A fitted model's guesses for possibly hypothetical materials (not simulated directly).

Within ML-r2SCAN meta-GGA, the Sc_Pd + Pd_Sc antisite pair in PdScB (Pmma) (charge: 0) is found to have a site-exchange energy for two neighboring atoms of 2.26 eV. Within ML-r2SCAN meta-GGA, the Mn_Se + Se_Mn antisite pair in MnMgSe₂ (P4/mmm) (charge: 0) is found to have a site-exchange energy for two neighboring atoms of 7.06 eV. The Ba_B + B_Ba antisite pair in BaB₂O₄ (Pbcn) (charge: 0) was studied in ML-r2SCAN meta-GGA, where its site-exchange energy for two neighboring atoms equals 5.58 eV. Fe and Ti on each other's sites in TiFeOsSi (F-43m) (charge: 0) was studied in ML-r2SCAN meta-GGA, where its site-exchange energy for two neighboring atoms equals 1.21 eV. Ca and Sr on each other's sites in SrCaSn2O6 (Pmn21) (charge: 0) was studied in ML-r2SCAN meta-GGA, where its site-exchange energy for two neighboring atoms equals 0.14 eV. The Si_Hg + Hg_Si antisite pair in Al₂HgSiAs₄ (I4̄2m) (charge: 0) was studied in ML-r2SCAN+rVV10, where its site-exchange energy for two neighboring atoms equals 1.20 eV. Rh and Fe on each other's sites in Fe2RhPd (P4/mmm) (charge: 0) was studied in ML-r2SCAN meta-GGA, where its site-exchange energy for two neighboring atoms equals 0.26 eV. Within ML-r2SCAN+rVV10, Mg and Hg on each other's sites in Mg2HgS3 (C2/m) (charge: 0) is found to have a site-exchange energy for two neighboring atoms of -0.02 eV. Within ML-r2SCAN meta-GGA, Ca and Mg on each other's sites in CaMg2N2 (P-3m1) (charge: 0) is found to have a site-exchange energy for two neighboring atoms of 2.06 eV. The Mn_In + In_Mn antisite pair in InZnMn₄N₂ (P6̄m2) (charge: 0) was studied in ML-r2SCAN meta-GGA, where its site-exchange energy for two neighboring atoms equals 1.26 eV. Ba and Sn on each other's sites in BaSnS3 (Pnma) (charge: 0) was studied in ML-r2SCAN meta-GGA, where its site-exchange energy for two neighboring atoms equals 3.41 eV. The Al_Mg + Mg_Al antisite pair in Ag₂AlMgCaF₉ (Imma) (charge: 0) was studied in ML-r2SCAN meta-GGA, where its site-exchange energy for two neighboring atoms equals 0.42 eV.